1. tetragonal PdRuSc₄ (P4/mmm): ML-r2SCAN density 5.35 g/cm³
2. tetragonal GaCo₉Mn₂ (P4/mmm): ML-r2SCAN density 8.61 g/cm³
3. MgThP2S8 (P42/mbc): ML-r²SCAN+rVV10 density 3.28 g/cm³
4. orthorhombic Ir₂NbAcSb₂ (Pmn2₁): ML-r2SCAN density 11.2 g/cm³
5. trigonal Mn₄PdTe₈ (P3̄m1): ML-r2SCAN density 6.64 g/cm³
6. rhombohedral RuFe₂MgO₆ (R3): ML-r2SCAN density 5.46 g/cm³
7. monoclinic RhFe₆ (C2/m): ML-r2SCAN density 8.47 g/cm³
8. orthorhombic ThSe₂ (Immm): ML-r²SCAN+D4 density 7.56 g/cm³
9. orthorhombic Zn₂SbAs (Pca2₁): ML-r²SCAN+rVV10 density 6.19 g/cm³
10. hexagonal Sn₃FeMg₂ (P6₃/mmc): ML-r2SCAN density 5.80 g/cm³
11. tetragonal Al₂GaV₅ (I4/mcm): ML-r2SCAN density 5.49 g/cm³
12. tetragonal Au₂YBaO₅ (P4/mmm): ML-r2SCAN density 8.87 g/cm³